# Values estimated by a neural network

With ML-r2SCAN and HSE06, we obtain for MgZrF6 (C2/m) a birefringence of 0.016.
With ML-r2SCAN+U and HSE06, we obtain for SeTeO4 (P21/c, No. 14) a birefringence of 0.248.
Calculations on K2PdF6 (P21/c) with ML-HSE yield a birefringence of 0.016.
Calculations on BaSrSiTe4 (P21/m) with ML-r2SCAN and r2SCAN+rVV10 yield a birefringence of 0.081.
With ML-r2SCAN, of the electrons alone, at long wavelengths, we obtain for BiBPb12O20 (P-1, No. 2) a birefringence of 0.076.
With ML-HSE, we obtain for CuSeO4 (Pnma, No. 62) a birefringence of 0.049.
With ML-r2SCAN and r2SCAN+rVV10, we obtain for Cs2N3I (P4/mbm, No. 127) a birefringence of 0.120.
Calculations on Li3YMoN4 (Cc) with ML-r2SCANh, of the electrons alone, at long wavelengths yield a birefringence of 0.139.
With ML-r2SCAN and HSE06, we obtain for Ca11Ti3SiSO18 (C2/c) a birefringence of 0.050.
With ML-r2SCAN+U and HSE06, we obtain for MgV2O4 (P21/m) a birefringence of 0.295.
Calculations on CaGe(PO4)2 (C2/m) with ML-r²SCAN yield a birefringence of 0.033.
Calculations on ErRbS2 (R-3m, No. 166) with ML-HSE yield a birefringence of 0.176.
With ML-HSE, we obtain for Au2SnF12 (C2, No. 5) a birefringence of 0.150.
Calculations on LaZn2O6As (Pnma, No. 62) with ML-r²SCAN yield a birefringence of 0.040.
Calculations on Ba9B6Sb2O23 (R-3m, No. 166) with ML-r2SCANh, of the electrons alone, at long wavelengths yield a birefringence of 0.021.
With ML-r²SCAN, we obtain for LaNO4 (P21/c, No. 14) a birefringence of 0.079.